Machine-learning estimates for real and hypothetical materials:

non-crystalline SnO₂-TeO₂-TiO₂ (molar ratio 49:31:20) by ML-r2SCAN+rVV10 (remark: a learned potential made the glass) => Young's modulus (Y) 88 GPa